crystal & space group & functional & remark & result \\
\hline
Bi2HgS4 & Fd-3m & ML-r²SCAN+rVV10 & without LO-TO splitting & top optical phonon 307 cm⁻¹ \\
Ti$_3$Ga$_9$Ni$_7$O$_4$ (21$\bar{3}$0) surface & #147 & ML-r2SCAN meta-GGA & - & adsorption energy of H by r2SCAN -0.56 eV \\